Estimates, from a fitted model

Columns: ML-estimated elastic constant C13 [GPa]; ML-estimated formation enthalpy [eV/atom]; ML-estimated Debye temperature [kelvin]; ML-estimated heat conductivity [W/mK]; ML-estimated modulus of rigidity [GPa]
HoAlSe3: 31 -1.6 215 1.08 22
Sr2SeO4: 38 -2.5 319 1.73 29
B2Co: 190 -0.19 801 40.4 140
YCo2B2C: 130 -0.49 533 25.3 80
Au0.06As0.94: 29 0.03 247 2.22 25
Mg3Al: 32 -0.03 388 82 21
CeRh2Ge2 (I4/mmm, #139): 90 -0.9 301 14.3 63
Al0.4Sc0.6N: 110 -1.9 807 9.0 140
CdPd2: 110 -0.37 253 78 43
Lu2N: 52 -1.3 299 16.6 64
MgPdO3: 110 -1.5 537 10.4 90
Si3Cl4: 7.2 -1.0 207 2.14 7.7
B2Pd: 180 -0.13 489 44.8 80
GeO: 11 -1.4 380 6.4 33
HoSc2: 26 -0.12 255 11.4 29
Na2SnF6: 22 -2.9 306 3.46 17
Hg3W2Se7: 16 -0.30 141 0.74 14
SrClI: 21 -2.4 182 0.84 14
Y0.5Pd0.5: 71 -0.9 244 47.6 31
TbRh2B2C (I4/mmm, #139): 150 -0.61 372 21.5 64
CuPbO3: 43 -0.9 253 3.78 29
CsCo0.6Ni0.4Cl3: 11 -1.6 180 0.84 10